amorphous Zn48Ge26La20Zr6 oxide / ML-DFT-r2SCAN (remark: a learned potential made the glass) / static dielectric constant 15.1